Estimates, from a fitted model

# ML-estimated optical dielectric constant; ML-estimated Debye temperature [K]; ML-estimated formation enthalpy [eV/atom]
AgI0.8Rh0.2 = 6.3 120 -0.24
rubidium vanadium zinc oxide (RbVZnO4) = 3.0 283 -2.3
B3SbO7 (Cmcm) = 2.9 578 -2.3
sulfur(IV) chloride = 3.7 151 -0.30
Y0.07Hf0.93O1.9 = 4.4 463 -3.9
I2O7 = 3.9 275 -0.14
copper diiodide (P-3m1) = 7.1 132 -0.22
Sr2Mg2Fe12O22 = 4.8 502 -2.0